A fitted model's guesses for known or invented materials

crystal  space group  case  functional  remark  transition level above valence band (+1/0) [eV]
As6O12RaSr2  C2/m  H at an interstitial site  ML-DD-RSH-CAM  further charges may be stable  3.9
Ba3Ta2O8  R-3m  interstitial O  ML-hybrid DFT (HSE06)  further charges may be stable  0.8
AlGaN2  P3m1  O dopant on a N site  ML-r2SCAN with HSE06 band edges  further charges may be stable  4.1
As3Cd2Ge2P  C2  Nd dopant on a Cd site  ML-hybrid DFT (HSE06)  further charges may be stable; 4f levels left out  0.8